A machine-learned model estimated all of the following values to approximate the stated functional; they are not calculations or measurements. Some random noise has been added.

Question: For the Ga (010)/Al2O3 (01-12) (corundum structure) boundary decorated with Ti impurities at 6.2e14 cm⁻² (remark: not checked against measurements), what is the work of adhesion (energy per area to part the interface into relaxed surfaces, leaving the impurity where the energy is lower) in surrogate r2SCAN? Answer: about 1.3 J m-2.
The value we adopt for the surrogate HSE06 neutral-interstitial binding energy of the complex formed when an extra B atom between lattice sites joins a vacancy whose nearest neighbours include one P in diamond-cubic Ge (Fd-3m) is 5.10 eV.
The segregation energy per dopant atom obtained with surrogate r2SCAN for an extra Li atom between lattice sites at the boundary between Ge (001) and a film of Zr0.8Sc0.2O1.9 (remark: an idealized interface; a learned potential made the glass) is -2.4 eV.
Note on a defect pair of W at an interstitial site and W at an interstitial site (W_i–W_i) in silicon-I: pairing energy for neutral defects (positive means attraction) with surrogate HSE06 is 0.9 eV.
Going by surrogate HSE06, the complex binding energy for neutral pair from neutral constituents (positive if bound) for a Li–Ni defect pair (Li_i–Ni_Ge) in zinc-blende Si0.5Ge0.5 (an ordered alloy) should be about 2.0 eV.
Property: trapping energy (energy released when the neutral cluster binds one more neutral interstitial); system: the W interstitial attached to the InV cluster in silicon; surrogate HSE06 value: about 2.3 eV.
With the surrogate HSE06 functional, the stepwise interstitial binding energy for diamond cubic Si (Fd-3m) containing the Fe interstitial attached to a vacancy decorated with one Sn on adjacent substitutional sites (remark: all defects neutral) works out to 2.89 eV.
